tetragonal Fe₁₃Mn₃ (1 0 2) (P4/mmm) was studied in ML-DFT (r2SCAN), where its surface energy equals 2.39 J/m².

Within ML-r²SCAN+rVV10, hexagonal RbZnSb (101̄0) (P6₃/mmc) is found to have a surface energy of 0.53 J/m².